Neural-network predictions for known or invented materials (not calculations).

## gallium nitride (0001̄) contacted by Ta₃B₄
ML-r2SCAN with HSE06 band edges results
remark: this method failed a lab check
n-type SBH: 0.6 eV

## aluminum nitride (101̄0) contacted by ruthenium diboride
ML-r2SCAN with HSE06 band edges results
remark: this method failed a lab check
n-type SBH: 2.2 eV

## germanium(110) contacted by CaMg₂
ML-r2SCAN with HSE06 band edges results
remark: this method failed a lab check
n-type SBH: 0.5 eV

## c-BN(110) contacted by titanium monoantimonide
ML-r2SCAN with HSE06 band edges results
remark: this method failed a lab check
n-type SBH: 3.0 eV

## zinc oxide (0001) contacted by titanium aluminum carbide 312
ML-r2SCAN with HSE06 band edges results
remark: this method failed a lab check
n-type SBH: -0.5 eV

## gallium arsenide (110) contacted by dititanium nitride
ML-r2SCAN with HSE06 band edges results
remark: this method failed a lab check
n-type SBH: 0.5 eV

## PtCoO2 on c-BN(001)
ML-r2SCAN with HSE06 band edges results
remark: this method failed a lab check
n-type SBH: 4.4 eV

## Hf3Ge2 on AlAs(110)
ML-r2SCAN with HSE06 band edges results
remark: this method failed a lab check
n-type SBH: 0.7 eV

## cadmium telluride (110) contacted by AuIn₂
ML-r2SCAN with HSE06 band edges results
remark: this method failed a lab check
n-type SBH: 0.2 eV

## silicon(111) contacted by TaPd₃, with interfacial Ga
ML-r2SCAN with HSE06 band edges results
remark: this method failed a lab check
n-type SBH: 0.7 eV

## O-terminated diamond(111) contacted by MgLa
ML-r2SCAN with HSE06 band edges results
remark: this method failed a lab check
n-type SBH: 4.3 eV

## SrVO3 on ZnS(110)
ML-r2SCAN with HSE06 band edges results
remark: this method failed a lab check
n-type SBH: 1.7 eV